Machine-learning estimates, not calculations

ML-HSE06 gives interstitial C adjacent to the K interstitial in monoclinic HfO2 an energy released by the reaction C_i(-3) + K_i(0) → C_i–K_i(-3) of 1.5 eV.

ML-HSE06 predicts that the F_i-N_i pair in 4H-SiC has an energy gain upon F_i(-1) + N_i(-1) → F_i–N_i(-2) of 0.45 eV.